crystal	space group	system	theory	surface energy [J/m²]
Li2HfBr6	R-3, rhombohedral	(11-23) slab	ML-r2SCAN+D4	0.2
Gd3AlO6	R-3	(21-34) surface	ML-DFT (r2SCAN)	1.2
Ca2Pd2Zn	Immm, orthorhombic	(011) slab	ML-DFT (r2SCAN)	0.9
PbSn3V4O12F4	P2/c, monoclinic	(11-1) slab	ML-r2SCAN+rVV10	0.7
LaFeC	Fmmm, orthorhombic	(110) slab	ML-DFT (r2SCAN)	1.2
YRhB2	Pnma, orthorhombic	(210) slab	ML-DFT (r2SCAN)	1.9
SbSCl2F	Pnma, orthorhombic	(001) slab	ML-r2SCAN+rVV10	0.1
NbV2Se4S2	P3m1	(11-21) surface	ML-r2SCAN+rVV10	0.7